Approximate values: calculated results with some random noise added.

The short answer is that the approximate r2SCAN+rVV10 with HSE06 band edges electron barrier from the bottom layer into the top layer for an In2Se3-oct/Sb2Te2Se van der Waals heterostructure (remark: unreliable, as it has next to no gap) is about -0.06 eV.
The predicted ΔEm for 3D migration for Hf migration by the interstitial mechanism in ZnSe (F-43m, zinc-blende, charge +2), using approximate HSE, is about 0.42 eV.
According to approximate r²SCAN, the lowest calculated energy vs. the NN pair (charge +1, separation 4.61 Å) for Al on Ga's site next to Si on Ga's site in InGaZnO4 (P2/m, an ordered alloy) equals about 0.00 eV.
The approximate HSE data give the binding energy Eb (positive if bound) for neutral pair from neutral constituents for a Nb–vacancy defect pair (Nb_W–V_W) in tungstenite (WS2) (P6_3/mmc) as about -0.4 eV.
Entry for a N–Ta defect pair (N_S–Ta_Mo) in 2H-MoS2 (P6_3/mmc): approximate r²SCAN lowest calculated energy vs. the NN pair (charge -2, separation 3.98 Å) = 0.12 eV.
The approximate r²SCAN functional places the energy of segregation to the interface from within Si0.25Ge0.75 for Al_Ge or Al_Si at the Ge/Si0.25Ge0.75(001) heterointerface (1.59×10¹⁴/cm²) (remark: the alloy is an ordered stand-in) at -0.2 eV.
In the approximate r²SCAN description of Be on Ga's site next to Ge on Ga's site in wurtzite GaN (P63mc), the binding energy Eb (positive if bound) for Be_Ga[-1] + Ge_Ga[+1] -> (Be_Ga-Ge_Ga)[0] is about 0.64 eV.
The approximate HSE number for the metastable (-1/0) level's depth below the conduction band minimum of Hf on Si's site next to interstitial Li in alpha-quartz SiO2 (P3221) (remark: the host may rearrange around Hf_Si–Li_i(-1)) is 2.01 eV.
